All values below are estimates from a machine-learned model of what the named method would give, not calculations or measurements. Some random noise has been added.

System: the Be-on-Ge substitution at the plane of contact between ZrZn (relaxed from COD 1540230) and Ge(110) (remark: an idealized interface); functional: ML-r2SCAN; segregation energy (negative when the best interface site is more stable than a site inside the semiconductor): -1.7 eV.
ML-r2SCAN puts the interfacial segregation energy for Al at an interstitial site in the interfacial region of YIn3/Si(001) (remark: an idealized interface) at -2.7 eV.
For the bulk-to-interface segregation energy for substitutional Ga on the Ge site located at the Ge(001)/YPt2 boundary (remark: an idealized interface), the ML-r2SCAN value is -0.56 eV.
Next is the ScRh/SiGe(110) heterointerface hosting Zn substituting for Si (remark: an idealized interface), where ML-r2SCAN puts the segregation energy at -1.1 eV.
As for one N atom in an interstitial position where LuSi (CrB type) meets SiGe(001) (remark: an idealized interface), the bulk-to-interface segregation energy with ML-r2SCAN comes out at about -2.5 eV.
The ML-r2SCAN segregation energy (negative when the best interface site is more stable than a site inside the semiconductor) for an interstitial H atom at the Ge(111) face beneath a layer of CuSe2 (remark: an idealized interface) is -0.3 eV.
In the case of substitutional In located at the Si(001)/RhSi (FeSi type) boundary (remark: an idealized interface), the interface segregation energy (referenced to the dopant inside the semiconductor, negative if the best interface site attracts it) from ML-r2SCAN is -1.9 eV.
If you need the interface segregation energy for one Se atom in place of a host Si atom in the interfacial region of Sr5Ge3 (relaxed from COD 8101451)/SiGe(001) (remark: an idealized interface), ML-r2SCAN gives -1.3 eV.
For Co at an interstitial site at the Si(110) face beneath a layer of Mo3Si (remark: an idealized interface), the ML-r2SCAN interfacial segregation energy (energy at the preferred interface site, taking the semiconductor interior as zero) is -2.67 eV.
Here the interface segregation energy (referenced to the dopant inside the semiconductor, negative if the best interface site attracts it) for Al occupying one Si site at an interface site in the YRh5/Si(110) stack (remark: an idealized interface) is given by ML-r2SCAN as -1.5 eV.
ML-r2SCAN | a single Pd interstitial at the interface of Ti3Ir on Si(110) (remark: an idealized interface) | interfacial dopant segregation energy | -1.3 eV
In the case of the Pd interstitial at the Pt/Ge(111) interface (remark: an idealized interface), the minimum segregation energy (interface minus semiconductor interior, at the most favourable site) from ML-r2SCAN is -1.5 eV.
We consider the H_i defect located at the Si(001)/Hf3Ge2 boundary (remark: an idealized interface), for which the ML-r2SCAN interfacial segregation energy is -1.1 eV.
Question: For an interface between Nb3Ge and Si(111) containing Sn substituting for Si (remark: an idealized interface), what is the segregation energy per atom (most stable interface position minus a position inside the semiconductor) in ML-r2SCAN? Answer: -0.7 eV.
For a system consisting of the amorphous La2O3/Ge(001) heterointerface hosting Se occupying one Ge site (remark: an idealized interface; a learned potential made the glass), the ML-r2SCAN interfacial segregation energy (energy at the preferred interface site, taking the semiconductor interior as zero) is -1.5 eV.
Property: dopant segregation energy (best interface site relative to the semiconductor interior, negative if the interface is preferred); system: the Sn_Si substitutional defect at the buried interface of VNi3-covered Si(110) (remark: an idealized interface); ML-r2SCAN value: about -0.7 eV.
For the W_i defect at the interface of TaSi2 on Ge(111) (remark: an idealized interface), the ML-r2SCAN segregation energy (dopant energy at the best interface site minus that inside the semiconductor) is -3.8 eV.
ML-r2SCAN segregation energy (final minus initial energy as the dopant leaves the semiconductor interior for the best interface site) for one F atom in an interstitial position at the Mo2B (relaxed from COD 1511240)/Ge(111) interface (remark: an idealized interface): -1.66 eV.
